Calculated results with some random noise added

| Compound | Space group | System | Theory | Remark | Association energy (Mg_Hf[2-] + N_O[3+] ⇌ (Mg_Hf–N_O)[+], positive if bound) [eV] |
|---|---|---|---|---|---|
| monoclinic hafnium(IV) oxide | No. 14 | defect pair of Mg on the Hf site and N on the O site | approximate HSE06 | the host may rearrange around N_O(+3) | 3.61 |